Read every value below as a machine-learned estimate of what the stated method would give, not as a calculation or measurement. Some random noise has been added.

Entry for C occupying one Si site sitting between the NiGe film and the SiGe(001) surface (remark: an idealized interface): ML-predicted r2SCAN dopant segregation energy (positive if the dopant prefers the semiconductor interior to every interface site) = 0.10 eV.
Applied to the complex formed when one Mo atom in an interstitial position joins the vacancy-centred S3V cluster in germanium (remark: all defects neutral), ML-predicted HSE06 gives the stepwise interstitial binding energy as about 2.21 eV.
With the ML-predicted HSE06 functional, the association energy (energy released on pairing, with all species neutral) for an extra vanadium atom between lattice sites in the first coordination shell of an interstitial Li atom in Ge works out to 1.04 eV.
The ML-predicted r2SCAN+rVV10 value of the relaxed interfacial work of separation for Pt(001) in contact with RuO2(101) (rutile structure) across an interface containing 9.6 atoms of S per square nanometre (remark: this method has passed no lab check, and failed one on pairs that react) is about 0.5 J/m2.
For a system consisting of an interface holding 8.1e14 atoms/cm² of C between Co(0001) and molybdenum disilicide-type WSi2(001) (remark: this method has passed no lab check, and failed one on pairs that react), the ML-predicted r2SCAN+rVV10 relaxed separation energy per unit area is 3.1 J/m².
ML-predicted HSE06 puts the neutral-pair binding energy for a pair of adjacent defects in silicon comprising the Nb interstitial and one Zr atom in an interstitial position at 1.3 eV.
Estimated interface segregation energy (lowest-energy interface site minus semiconductor bulk site) for interstitial Fe in the interfacial region of Bi/Si(001) (remark: an idealized interface) (ML-predicted r2SCAN): -0.8 eV.
